Within ML-r2SCAN+rVV10, KRb2RhBr6 (P43212, tetragonal) is found to have a m_e* of 1.4 m₀. Within ML-r2SCAN on a learned potential's paths, Mo(i) migration in Mo2N (P-31m, trigonal) (path: the easiest) is found to have a diffusion energy barrier of 0.9 eV. La6Mn23 (Fm-3m) was studied in ML-DFT (r2SCAN) (remark: without LO-TO splitting), where its highest Γ-point phonon frequency equals 239 cm⁻¹. Bi–Ge–S glass (20 at.% Bi, 26 at.% Ge and 54 at.% S) was studied in ML-DFT (r2SCAN) (remark: a learned potential made the glass), where its static relative permittivity ε_r equals 16. Within ML-r2SCAN+rVV10 with HSE06 band edges, rhombohedral RbLuS2 (0001) with a TiSi2 (111) [Fddd] overlayer (remark: this method failed a lab check) is found to have an n-type Schottky barrier of 3.1 eV. Al5Ge (C2/m, monoclinic) was studied in ML-DFT (r2SCAN), where its modulus of elasticity in shear equals 27 GPa. 1L SnSe2 contacted by Fe (110) was studied in ML-r2SCAN+rVV10, where its unrelaxed W_sep equals 5.1 J/m^2. Within ML-r2SCAN+rVV10, the Al3Sc (111)/baddeleyite-structured ZrO2 (111) interface (remark: this method failed a lab check) is found to have an interfacial work of separation of 1.2 J/m^2.